Machine-learning estimates, not calculations

ML-r2SCAN+rVV10 predicts that perovskite CaSnO₃ (100) on an orthorhombic Sr₂Nb₂O₇ (010) substrate has a work of separation of 1.19 J/m².